Machine-learning estimates, not calculations

estimated HSE06 gives a pair made of a vacancy on the Zr sublattice and Ge substituting for Zr in HfZrO4 in Pc, No. 7 (ordered alloy) an E_bind (Fermi level in the middle of the gap, positive = bound) of 0.69 eV.
ML-predicted HSE06 predicts that a pair made of an interstitial Cr atom and S substituting for O in baddeleyite-type HfO2 has an E_bind ((S_O–Cr_i)⁵⁺ formed from S_O²⁺ + Cr_i³⁺, positive = bound) of -0.8 eV.
surrogate HSE06 gives a pair made of Zn substituting for Mo and Ta substituting for Mo in molybdenite (MoS2) in P63/mmc, No. 194 an E_bind (neutral defects, positive = bound) of 0.33 eV.
ML-HSE06 predicts that a pair made of an interstitial F atom and C substituting for N in wurtzite GaN in P63mc, No. 186 has an E_bind ((C_N–F_i)⁻ formed from C_N⁰ + F_i⁻, positive = bound) of 0.63 eV.